Learned estimates of DFT results for materials that may not exist (not first-principles results).

Crystal	Space group	Theory	Birefringence at 589 nm
Ho<sub>3</sub>ONSe<sub>2</sub>	P2<sub>1</sub>/c, #14	ML-r2SCAN shifted to the HSE06 gap	0.090